LaRu₂/In₂AsP(001) interface / ML-r2SCAN with HSE06 band edges (remark: this method failed a lab check) / Schottky barrier to the conduction band -0.34 eV